ML-r2SCAN+U predicts that Ba2GaNbO6 [R-3m, No. 166] has an electronic permittivity of 4.5.

ML-r2SCAN with HSE06 band edges gives interstitial H in ZrZnGaINO10 [C222] (remark: further charges may be stable) a transition level above valence band (0/-1) of 2.3 eV.

an ML model of a dielectric-dependent hybrid with spin–orbit coupling gives PbGeO3/SrGeO3 on SrTiO3(001) (remark: this method failed a lab check) a hole barrier from the first layer into the second of 0.7 eV.

ML-r2SCAN+rVV10 gives Cs2Ag2GeTe4 [C222, No. 21] a hole mass of 0.6 m_e.

ML-DFT-r2SCAN gives the (010) surface of Li2SiSeS2 [Cmc21] a surface energy of 0.3 J/m².

ML-DFT-r2SCAN predicts that non-crystalline Ti–Ga–Si–O (23.4 at.% Ti, 6.5 at.% Ga, 4.5 at.% Si and 65.6 at.% O) (remark: a learned potential made the glass) has a static dielectric constant of 20.

ML-r2SCAN+rVV10 predicts that a film of Ca (111) on Ta-terminated TaN (10−12) (tungsten carbide type) (remark: this method failed a lab check) has a work of separation of 2.4 J/m².

ML-r2SCAN with HSE06's shift predicts that non-crystalline SbTeS (atomic ratio Sb:Te:S = 39:50:11) (remark: a learned potential made the glass; this method failed a lab check) has a predicted Tauc gap of 0.7 eV.

ML-r2SCAN+rVV10 with HSE06 band edges predicts that Gd2BiO2 (001) [I4/mmm] deposited on BeSe (111)A [F-43m] (remark: this method failed a lab check; 4f levels left out) has an electron barrier of 0.9 eV.

ML-r2SCAN with HSE06 band edges gives AlN (000-1) covered by CaSi (remark: this method failed a lab check) an electron barrier of 3.0 eV.

ML-r2SCAN+D3 predicts that non-crystalline GeSiTeSe (atomic ratio Ge:Si:Te:Se = 33:16:22:29) (remark: a learned potential made the glass) has a formation energy of -0.1 eV/atom.

ML-r2SCAN+rVV10 gives FrCrGeOS2 [C2/m, No. 12] a predicted band gap of 1.3 eV.

ML-DFT-r2SCAN predicts that Ti4Ir2N [Fd-3m, No. 227] has a bulk modulus of 228 GPa.

ML-r2SCAN+rVV10 with HSE06 band edges gives the B_Si defect in Cd2GeSiAs4 [I-4, No. 82] (remark: further charges may be stable) a transition level above valence band (+1/0) of 0.0 eV.

ML-RPBE predicts that a (11-20)-oriented RbPaI6 surface [R-3, No. 148] has an adsorption energy of N by RPBE of 2.0 eV.

ML-HSE06 with spin–orbit coupling gives In0.9375Al0.0625As0.875Sb0.125/In0.5625Al0.4375Sb on AlSb(001) (remark: this method failed a lab check) a hole barrier from the first layer into the second of -0.4 eV.

ML-DFT-r2SCAN gives a neutral O vacancy in TiGeO4 [I41/a] (O-rich) a formation energy of 4.0 eV.

ML-r2SCAN with HSE06 band edges gives the Sr_K defect in potassium magnesium trifluoride [Pm-3m, No. 221] (defect formation energy minimized over growth conditions) (remark: further charges may be stable) a formation energy with Fermi level in mid gap of -1.7 eV.

ML-DFT-r2SCAN gives CrMnRh4Pt2 [Pmmm, No. 47] a predicted band gap of 0.0 eV.

ML-r2SCAN with hybrid band edges predicts that the Hf0.6Sc0.4O1.8–4H-SiC interface (remark: a learned potential made the glass; this method failed a lab check) has an electron barrier of 0.8 eV.

ML-DFT-r2SCAN predicts that KCoU2S4 [Cmcm, No. 63] has a predicted band gap of 0.0 eV.

ML-r2SCAN with hybrid band edges predicts that amorphous ErPrO3 on monolayer WSe2 (remark: a learned potential made the glass; this method failed a lab check; 4f levels left out) has an electron barrier of 2.8 eV.

ML-DD-RSH-CAM predicts that the N_Hf defect in Ba2HfReN5 [C2/m, No. 12] (remark: further charges may be stable) has a transition level above valence band (0/-1) of 2.0 eV.

ML-r2SCAN+rVV10 predicts that monolayer WSi2N4 on Pb(110) has a unrelaxed work of separation of 0.3 J/m².